Machine-learning estimates, not calculations

- F-43m AlAs(110) on Fm-3m NaI(110): estimated r2SCAN+rVV10 ideal work of separation 0.26 J m⁻²
- Im-3m W(110) on Pm-3m AuZn(110): estimated r2SCAN+rVV10 ideal work of separation 3.88 J m⁻²
- WC(10-11)/TiN(100) stack: estimated r2SCAN+rVV10 ideal work of separation 2.68 J m⁻²
- V(110) on a B-terminated CuAl2-structured W2B(001) substrate: estimated r2SCAN+rVV10 (remark: this method has passed no lab check, and failed one on pairs that react) ideal work of separation 5.73 J m⁻²